Surrogate-model predictions

trigonal SrMg2N2 (10-11) covered by tetragonal NbPd3 (101)
functional: ML-estimated r2SCAN+rVV10
remark: this method failed a lab check: work of separation
work of separation: 2.89 J/m²

tetragonal Ca4As2O (001) covered by monoclinic Ni3Sn4 (001)
functional: ML-estimated r2SCAN+rVV10
remark: this method failed a lab check: work of separation
work of separation: 1.01 J/m²

rock-salt LiI (111) covered by cubic YH2 (111)
functional: ML-estimated r2SCAN+rVV10
remark: this method failed a lab check: work of separation
work of separation: 0.34 J/m²

P63/mmc Er(0001) on Pm-3m LuMg(100)
functional: ML-estimated r2SCAN+rVV10
work of separation: 2.26 J/m²

tetragonal ZrAl3 (101) covered by fcc Pt (110)
functional: ML-estimated r2SCAN+rVV10
work of separation: 5.71 J/m²

double perovskite Ca3WO6 (010) covered by cubic YNiBi (110)
functional: ML-estimated r2SCAN+rVV10
work of separation: 1.26 J/m²

CsCl-type TlCl (100) covered by orthorhombic CoGe2 (201)
functional: ML-estimated r2SCAN+rVV10
remark: this method failed a lab check: work of separation
work of separation: 0.39 J/m²

cubic NdSe (100) covered by cubic LaB6 (111)
functional: ML-estimated r2SCAN+rVV10
work of separation: 1.24 J/m²